Estimated by a model fitted to DFT

Compound; Space group; Case; Method; Remark; Result
2H-WS₂; -; hydrogen in an interstitial position adjacent to antimony incorporated on the tungsten sublattice (Hᵢ–Sb_{W}); estimated DFT-HSE06; -; binding energy of the complex (Fermi energy at the valence band edge, energy cost of separating the pair) 0.83 eV
wurtzite GaN; P63mc; Na on Ga's site next to interstitial Ga; surrogate DFT-HSE06; -; binding energy of the complex (Na_{Ga}⁻ + Gaᵢ³⁺ → (Na_{Ga}-Gaᵢ)²⁺, energy cost of separating the pair) 3.86 eV
hexagonal La₂O₃; P3̄m1; vanadium in an interstitial position adjacent to a missing lanthanum atom; estimated DFT-HSE06; shallow levels aren't counted; charge-state transition level (2-/3-) referenced to the VBM 4.86 eV
In₂O₃; Ia3̄; Wᵢ migration, bixbyite, q=+2; estimated DFT-r2SCAN; -; migration barrier 1.76 eV
WSe₂; P6₃/mmc; Sᵢ migration, bulk 2H, q=+1; ML-estimated DFT-HSE06; -; migration barrier 1 eV
quartz (SiO₂); P3₂21; zinc incorporated on the silicon sublattice adjacent to nitrogen incorporated on the oxygen sublattice (ZnSi–NO); estimated DFT-HSE06; shallow levels aren't counted; charge-state transition level (2-/3-) referenced to the VBM 5.75 eV
4H-SiC; -; magnesium incorporated on the carbon sublattice adjacent to lutetium incorporated on the silicon sublattice (MgC–LuSi); estimated DFT-HSE06; -; binding energy of the complex (Lu_{Si}⁰ + Mg_{C}²⁺ → (Lu_{Si}-Mg_{C})²⁺, energy cost of separating the pair) 2.23 eV
cubic Y₂O₃; -; missing oxygen atom adjacent to tin incorporated on the yttrium sublattice (VO–SnY); ML-predicted DFT-HSE06; shallow levels aren't counted; charge-state transition level (+/0) under the CBM 1.72 eV
corundum (Al₂O₃); -; germanium incorporated on the aluminum sublattice adjacent to copper incorporated on the aluminum sublattice (GeAl–CuAl); estimated DFT-HSE06; -; binding energy of the complex (Cu_{Al}²⁻ + Ge_{Al}⁻ → (Cu_{Al}-Ge_{Al})³⁻, energy cost of separating the pair) -0.5 eV
SnO₂; P4₂/mnm; interstitial vanadium diffusion, rutile, q=+5; ML-estimated DFT-r2SCAN; -; migration barrier 0.71 eV
MgO; -; Ptᵢ migration, q=+1; surrogate DFT-r2SCAN; -; migration barrier 0.64 eV
wurtzite BeO; -; phosphorus incorporated on the oxygen sublattice adjacent to carbon incorporated on the oxygen sublattice (PO–CO); ML-DFT-HSE06; -; binding energy of the complex (C_{O}⁰ + P_{O}⁻ → (C_{O}-P_{O})⁻, energy cost of separating the pair) 1.94 eV
sphalerite (ZnS); -; fluorine incorporated on the sulfur sublattice adjacent to barium incorporated on the zinc sublattice (FS–BaZn); ML-estimated DFT-HSE06; shallow levels aren't counted; charge-state transition level (+/-) referenced to the VBM 2.58 eV
hafnon (HfSiO₄); -; missing hafnium atom adjacent to yttrium incorporated on the hafnium sublattice (VHf–YHf); ML-DFT-HSE06; shallow levels aren't counted; charge-state transition level (0/-) referenced to the VBM 1.22 eV
cubic diamond (C); -; hydrogen in an interstitial position adjacent to substitutional phosphorus (Hᵢ–P_{C}); ML-DFT-HSE06; -; binding energy of the complex (P_{C}⁺ + Hᵢ⁺ → (P_{C}-Hᵢ)²⁺, energy cost of separating the pair) -1.22 eV
zinc-blende SiGe; F4̄3m; tungsten incorporated on the silicon sublattice adjacent to lutetium incorporated on the silicon sublattice (WSi–LuSi), alloy in an ordered configuration; ML-predicted DFT-HSE06; -; binding energy of the complex (neutral defects, energy cost of separating the pair) 0.91 eV
InP; -; silicon incorporated on the indium sublattice adjacent to manganese incorporated on the indium sublattice (SiIn–MnIn); ML-predicted DFT-HSE06; -; binding energy of the complex (neutral defects, energy cost of separating the pair) 1.17 eV
beta-Si₃N₄; -; missing nitrogen atom adjacent to hafnium incorporated on the silicon sublattice (VN–HfSi); estimated DFT-HSE06; -; binding energy of the complex (Fermi energy at the valence band edge, energy cost of separating the pair) 1.05 eV
beta-Ga₂O₃; -; silicon incorporated on the oxygen sublattice adjacent to fluorine incorporated on the oxygen sublattice (SiO–FO); estimated DFT-HSE06; -; binding energy of the complex (F_{O}⁺ + Si_{O}⁴⁺ → (F_{O}-Si_{O})⁵⁺, energy cost of separating the pair) -0.97 eV
Si; -; manganese in an interstitial position adjacent to substitutional carbon (Mnᵢ–C_{Si}); ML-DFT-HSE06; -; binding energy of the complex (C_{Si}⁰ + Mnᵢ²⁺ → (C_{Si}-Mnᵢ)²⁺, energy cost of separating the pair) -0.09 eV
GaP; -; fluorine incorporated on the phosphorus sublattice adjacent to aluminum incorporated on the gallium sublattice (FP–AlGa); ML-estimated DFT-HSE06; shallow levels aren't counted; charge-state transition level (2+/+) referenced to the VBM 0.92 eV
monoclinic HfO₂; -; nickel in an interstitial position adjacent to niobium incorporated on the hafnium sublattice (Niᵢ–Nb_{Hf}); estimated DFT-HSE06; -; binding energy of the complex (Nb_{Hf}⁺ + Niᵢ⁰ → (Nb_{Hf}-Niᵢ)⁺, energy cost of separating the pair) 0.35 eV
CdTe; -; fluorine in an interstitial position adjacent to tungsten incorporated on the cadmium sublattice (Fᵢ–W_{Cd}); estimated DFT-HSE06; -; binding energy of the complex (W_{Cd}⁰ + Fᵢ⁻ → (W_{Cd}-Fᵢ)⁻, energy cost of separating the pair) 0.15 eV
Cu2O; Pn-3m; In on Cu's site next to interstitial Co; ML-predicted DFT-HSE06; -; binding energy of the complex (In_{Cu}⁺ + Coᵢ⁺ → (In_{Cu}-Coᵢ)²⁺, energy cost of separating the pair) -0.58 eV